# Machine-learning estimates for real and hypothetical materials

ZnBeIr4S8 (space group F-43m) by ML-r2SCAN meta-GGA -> vibrational contribution to the free energy at 1000 K -275 meV/atom